* orthorhombic Sr3GeO(010)/rhombohedral RbLaO2(10-14) interface: ML-r²SCAN+rVV10 smallest cross-interface atomic separation 2.4 Å
* cesium sodium zirconium fluoride CsNa2ZrF8 (P2/m): ML-r²SCAN shifted to the HSE06 gap direct absorption edge (α = 10 μm⁻¹) 5.1 eV
* calcium silver bismuth sulfide Ca2AgBiS4 (Fmm2), substitutional Cl on the S site: ML-hybrid DFT (HSE06) (remark: further charges may be stable) donor ionization energy (+/0) 0.0 eV
* TlAg3O2 (Pbcn): ML-DFT (r2SCAN) predicted E_g (direct) 1.3 eV
* BBiNi2O10P2 (P21/m): ML-r²SCAN+U C33 218 GPa
* vanadium ruthenium germanide VRu9Ge2 (P4/mmm): ML-DFT (r2SCAN) DOS(E_F) 0.9 per eV per atom
* LaMg2In2 (P4/nmm): ML-DFT (r2SCAN) interband imaginary permittivity ε″ at 1 eV 31
* Cd3Hg8IrS4Te8 (Cm): ML-r²SCAN+rVV10 net magnetization 0.00 T
* MgPd5Ga intermetallic (P4/mmm): ML-DFT (r2SCAN) energy of cohesion 4.0 eV/atom
* Mg8PtTa2 (Immm): ML-DFT (r2SCAN) unscreened Drude ħω_p 3.8 eV
* KO14P4RbYb2 (Cmcm): ML-DFT (r2SCAN) predicted band gap with SOC 0.6 eV
* BiGe6Mg (Pm-3): ML-DFT (r2SCAN) predicted band gap with SOC 0.0 eV